Approximate values from a learned model for materials that may not exist (not calculations):

Calculations on the interface of In$_{0.5}$Ga$_{0.5}$P with In$_{0.25}$Al$_{0.125}$Ga$_{0.625}$As, strained to GaAs (001) with ML-HSE06 with spin–orbit coupling (remark: this method failed a lab check) yield a conduction-band edge of In$_{0.25}$Al$_{0.125}$Ga$_{0.625}$As above that of In$_{0.5}$Ga$_{0.5}$P of -0.3 eV.
Calculations on orthorhombic CrInZnS$_{4}$ in Imma, no. 74 with ML-DFT-r2SCAN (remark: without LO-TO splitting) yield a highest phonon wavenumber at q = 0 (without LO–TO splitting) of 373 cm-1.
With ML-DFT-HSE06, we obtain for a-Al$_{17.2}$Si$_{11.9}$La$_{6.7}$Ti$_{1.5}$O$_{62.7}$ (remark: a learned potential made the glass) a predicted band gap including tail states of 5.1 eV.
Calculations on the platinum (111)/dimolybdenum nitride (100) (anti-anatase structure) interface with ML-r²SCAN+rVV10 (remark: this method failed a lab check) yield a separation work of 4.1 J/m^2.
With ML-DFT-r2SCAN, we obtain for rhombohedral Rh$_{10}$As$_{4}$P in R-3m, no. 166 (remark: without LO-TO splitting) a highest phonon wavenumber at q = 0 (without LO–TO splitting) of 315 cm-1.
With ML-DFT-r2SCAN, we obtain for the tetragonal AlPt$_{2}$SrSi (103) surface in P4/nmm, no. 129 a γ$_{surf}$ of 1.1 J/m^2.
Calculations on orthorhombic AlLi$_{3}$H$_{4}$ in Cmcm, no. 63 with ML-DFT-HSE06 yield an electronic dielectric constant of 4.9.
With ML-r²SCAN+rVV10, we obtain for cubic PbSiTa$_{2}$ in Fd-3m, no. 227 a rigidity modulus of 54 GPa.